Machine-learning estimates for known or invented materials (not calculations):

ScAl$_{3}$Te$_{6}$ (P$\bar{3}$1c, #163), tellurium self-interstitial by ML-r²SCAN with HSE06 band edges (remark: further charges may be stable) => E(+/0) - E$_{VBM}$ 0.5 eV
scandium carbodiimide (Sc$_{2}$(CN$_{2}$)$_{3}$) (C2/m, #12), nitrogen self-interstitial by ML-DFT-HSE06 (remark: further charges may be stable) => E(+/0) - E$_{VBM}$ 1.3 eV
TaSb$_{3}$O$_{7}$ (P2$_{1}$, #4), antimony antisite on the oxygen site by ML-r²SCAN with HSE06 band edges (remark: further charges may be stable) => E(+/0) - E$_{VBM}$ 1.9 eV
ordered CdTe$_{0.75}$S$_{0.25}$ (P$\bar{4}$3m, #215), sulfur antisite on the cadmium site by ML-DD-RSH-CAM (remark: further charges may be stable) => E(+/0) - E$_{VBM}$ 0.4 eV
SnMnN$_{2}$ (I$\bar{4}$2d, #122), vacancy on the nitrogen sublattice by ML-DD-RSH-CAM (remark: further charges may be stable) => E(+/0) - E$_{VBM}$ 1.3 eV
ZnSn$_{2}$O$_{5}$ (Cmcm, #63), gold replacing tin by ML-DFT-HSE06 (remark: further charges may be stable) => E(+/0) - E$_{VBM}$ 0.5 eV
RbScMo$_{2}$O$_{8}$ (P$\bar{3}$m1, #164), barium replacing rubidium by ML-r²SCAN with HSE06 band edges (remark: further charges may be stable) => E(+/0) - E$_{VBM}$ 4.1 eV
lithium zinc arsenide (LiZnAs) (P4/nmm, #129), oxygen replacing arsenic by ML-DFT-HSE06 (remark: further charges may be stable) => E(+/0) - E$_{VBM}$ 0.7 eV